# A fitted model's guesses for materials that may not exist (not simulated directly)

According to ML-r²SCAN+rVV10, ZrS<sub>2</sub> (0001) (P-3m1)/NbO (100) (Pm-3m), fit 2 (remark: this method failed a lab check) has an interface separation energy of 2.22 J/m².